Compound; Space group; Case; Method; Remark; Result
triclinic Ba2Gd2V2Fe3O15; P-1; -; ML-r2SCAN+U; -; B0 112 GPa
SrxPb1−xSnO3 (x = 0.5)/BaxPb1−xSnO3 (x = 0.5) interface (substrate: AgTaO3(001)); -; -; an ML model of a dielectric-dependent hybrid with spin–orbit coupling; this method failed a lab check; conduction-band edge of Ba0.5Pb0.5SnO3 above that of Sr0.5Pb0.5SnO3 -0.63 eV
cubic EuRh2; Fd-3m; -; ML-GGA-PBEsol; -; bulk resistivity at room temperature 29.6 uOhm cm
MgBeHfO4; P-1; (001) surface; ML-r²SCAN; -; ionization energy 6.76 eV
(221)-oriented orthorhombic Rb2HAlO3 surface; Cmme; -; ML-r²SCAN; -; surface energy σ 0.48 J/m²
amorphous SiO2/HfO2 with a mixed-oxide dipole layer (75% V, 25% Ti); -; -; ML-r²SCAN; "a learned potential made the glass; this method failed a lab check; the HfO2 is largely crystalline"; threshold voltage shift ΔVth -0.220 V
monoclinic MgBe2Ge4O11; C2/m; -; ML-HSE; -; static dielectric constant κ 8.6
orthorhombic ScCu2; Imma; -; ML-r²SCAN; -; predicted VBM–CBM gap 0.00 eV
TiNbN2; Pmmn; neutral N vacancy, N-rich; ML-r²SCAN; -; E_form 2.36 eV
HfNb2Se4; C2/m; (111) surface; ML-r²SCAN; -; work function φ 4.15 eV
tetragonal Ga7Sn; I4/mmm; -; ML-GGA-PBEsol; -; shear modulus μ 9.3 GPa
LaSiTiON glass (27.8 at.% La, 10.6 at.% Si, 2.4 at.% Ti, 42 at.% O and 17.2 at.% N); -; -; ML-HSE; a learned potential made the glass; predicted energy gap including band tails 3.74 eV
Sr2AuPdIn4; Pm; -; ML-r²SCAN; -; free-carrier plasma frequency 4.20 eV
ruthenium containing dissolved aluminum at 400 kelvin; -; -; ML-r²SCAN; -; ΔG_seg at grain boundaries -0.37 eV
tetragonal Sr4Ga2O6Te; I4/mmm; -; ML-GGA-PBEsol; -; B0 91 GPa
(131)-oriented monoclinic ScFe7As2O15 surface; C2/m; from the bulk band edges; ML-r2SCAN+U; -; ionization energy 5.94 eV
orthorhombic CsSbSe2; Pbca; V_Se center; ML-HSE; further charges may be stable; donor level (0/1+) above Ev 0.82 eV
MgF2(100) [P42/mnm] on a SrWO4(112) [I41/a] substrate; -; -; ML-r2SCAN+rVV10; this method failed a lab check; W_sep 0.93 J/m²
two-layer ZrNI; -; -; ML-r2SCAN+rVV10; this method failed a lab check; work of separation W_sep 0.261 J/m²
triclinic Mg6ZnNi6O14; P1; -; ML-r2SCAN+U; -; formation energy from the elements -1.98 eV/atom
(001)-oriented tetragonal Si2BP surface; P-4m2; -; ML-GGA-PBEsol; -; surface energy σ 1.63 J/m²
Ba5Bi2P; C2/c; -; ML-r²SCAN; -; predicted VBM–CBM gap 0.00 eV
Si3N4(10-10) [P31c]/AgCl(100) [Fm-3m] stack; -; -; ML-r2SCAN+rVV10 with HSE06 band edges; -; valence-band edge of Si3N4 above that of AgCl -0.47 eV
strontium silicon aluminum titanium oxide glass (Si/(Sr+Si+Al+Ti) = 0.43, Al/(Sr+Si+Al+Ti) = 0.09, Ti/(Sr+Si+Al+Ti) = 0.05); -; -; ML-r²SCAN; a learned potential made the glass; formation energy per atom -3.18 eV/atom
trigonal Zn2CdO3; P-3m1; -; ML-r²SCAN; -; electron band mass 0.179 m0
triclinic CaNiC; P-1; -; ML-r²SCAN; -; predicted VBM–CBM gap 0.00 eV
LiLa(CN2)2; P4/mbm; -; ML-r2SCAN+rVV10; -; electron band mass 1.37 m0
orthorhombic Rb2AlF5; Pnma; -; ML-r2SCAN+rVV10; -; B0 40.4 GPa
amorphous Si42Ca30Al19B9 oxynitride with 10% N; -; -; ML-r2SCAN with HSE06's shift; "a learned potential made the glass; this method failed a lab check"; predicted Eg (Tauc) 5.91 eV
amorphous Mo68N32 at 2.151 g/cm³; -; -; ML-r2SCAN+rVV10; a learned potential made the glass; formation energy per atom -0.01 eV/atom
(001)-oriented monoclinic ScSbN surface; P21/m; -; ML-r²SCAN; -; work function φ 4.75 eV
Si0.71875Ge0.28125/Si0.75Ge0.25 on Ge(001); -; -; ML-HSE06 with spin–orbit coupling; this method failed a lab check; valence-band edge of Si0.71875Ge0.28125 above that of Si0.75Ge0.25 0.01 eV